Estimates only: a machine-learned model predicted what each named method would give, and no value below is a calculation or measurement. Some random noise has been added.

In this work, the segregation energy for B substituting for Si in the interfacial region of ScGe/Si (001) (remark: an idealized interface) at the estimated r²SCAN level is about -1.2 eV.
At the estimated r²SCAN level, the interfacial dopant segregation energy for an extra Zn atom between lattice sites at the Ga2O3/Si (001) interface (remark: an idealized interface; a learned potential made the glass) is -1.6 eV.
Density functional theory with estimated r²SCAN puts the relaxed separation work (lower of the values for leaving the impurity on the film or on the substrate) for Cr (110) deposited over 3/4 ML of O on N-ended Ti3AlN (001) (antiperovskite type) (remark: not checked against measurements) at 2.48 J/m^2.
The entry for Sb (0001) on NiSi (111) (MnP type) with O impurities at 7.0e14 cm⁻² between them (remark: not checked against measurements) records the estimated r²SCAN relaxed work of adhesion as 0.3 J/m^2.
The estimated HSE06 result for the capture energy (drop in energy on adding one neutral interstitial to the neutral cluster) of an interstitial Cl atom added to the vacancy-centred AsV cluster in diamond cubic Si (Fd-3m) is 3.7 eV.
